Machine-learning estimates, not calculations

surrogate HSE06 gives the (C_i + S_N) complex in wurtzite GaN an E_bind (S_N^+ + C_i^- → (S_N-C_i)^0, positive = bound) of 0.58 eV.